ML estimates

C7H8O2Se in P-1, triclinic was studied in ML-r2SCAN+rVV10, where its elastic constant C33 equals 25 GPa. Ni5MoO8 in C2/m was studied in ML-r2SCAN+U, where its elastic constant C33 equals 271 GPa. SrNd2FeS5 in I4/mcm was studied in ML-DFT-r2SCAN, where its elastic constant C33 equals 118 GPa. Within ML-DFT-r2SCAN, Ca2PdGa6 in P-3m1, trigonal is found to have an elastic constant C33 of 108 GPa. AgNiAs3 in Cmcm, orthorhombic was studied in ML-DFT-r2SCAN, where its elastic constant C33 equals 188 GPa. Y4ZrMg5 in P4/mmm, tetragonal was studied in ML-DFT-r2SCAN, where its elastic constant C33 equals 64 GPa. IrPd3Sb8 in R-3, rhombohedral was studied in ML-DFT-r2SCAN, where its elastic constant C33 equals 155 GPa. Sc3Ce2TaN6 in C2/m, monoclinic was studied in ML-DFT-r2SCAN, where its elastic constant C33 equals 387 GPa. Mg14ScMnO16 in P-1 was studied in ML-r2SCAN+U, where its elastic constant C33 equals 313 GPa. CaZn2 in P63/mmc, hexagonal was studied in ML-DFT-r2SCAN, where its elastic constant C33 equals 102 GPa. Sc2GeS in R3m, rhombohedral was studied in ML-DFT-r2SCAN, where its elastic constant C33 equals 159 GPa. Within ML-r2SCAN+rVV10, Ge8H8HoNO9 in P21, monoclinic is found to have an elastic constant C33 of 51 GPa. Within ML-DFT-r2SCAN, BeCu8Si4Sn3Pd8 in P4mm is found to have an elastic constant C33 of 188 GPa. HgNbSe5 in P21/m was studied in ML-r2SCAN+rVV10, where its elastic constant C33 equals 49 GPa. Within ML-DFT-r2SCAN, Ta5NiNb4 in P4/mmm, tetragonal is found to have an elastic constant C33 of 272 GPa. Within ML-DFT-r2SCAN, Y10Zn14Ga10Cu7Te3Se28 in Pm is found to have an elastic constant C33 of 102 GPa.